Estimated by a model fitted to DFT

monoclinic HfO2, vacancy left by a missing O atom next to Br substituting for O / estimated HSE06 (remark: shallow levels aren't counted) / -2/-3 ionization level above the VBM 5.65 eV
ZrO2 in P21/c, interstitial I diffusion, monoclinic, charge -1 / surrogate r2SCAN / long-range migration barrier 1.75 eV